Neural-network predictions.

CdS0.8125Se0.1875/In0.3125Al0.6875As0.9375P0.0625 heterojunction (substrate: Zn0.75Cd0.25Se(001)) by ML-HSE06+SOC (remark: this method failed a lab check) -> hole barrier from the first layer into the second -0.9 eV
InAs0.875P0.125/GaAs0.4375Sb0.5625 on AlAs0.4375Sb0.5625(001) by ML-HSE06+SOC (remark: this method failed a lab check) -> hole barrier from the first layer into the second -0.4 eV